{"compound": "Bi2Te3", "space_group": "R-3m", "system": "Bi vacancy (V_Bi) diffusion, ion charge: 3, path: the easiest", "method": "ML-r²SCAN+rVV10 on a learned potential's paths", "migration barrier Em [eV]": 1.41}
{"compound": "Ca2ScSbO6", "space_group": "P21/c", "system": "Cd on Sc's site, in the growth that favours it most", "method": "ML-r²SCAN with HSE06 band edges", "remark": "further charges may be stable", "E_form (EF at midgap) [eV]": -0.06}
{"compound": "(10-12)-oriented Hf2ScCdN2 surface", "space_group": "P63/mmc", "method": "ML-LDA", "work function [eV]": 3.75}
{"compound": "orthorhombic SrCO3(001) with a cubic CaS(100) overlayer", "method": "ML-r²SCAN+rVV10 with HSE06 band edges", "barrier height for holes going from the film to the substrate [eV]": 2.23}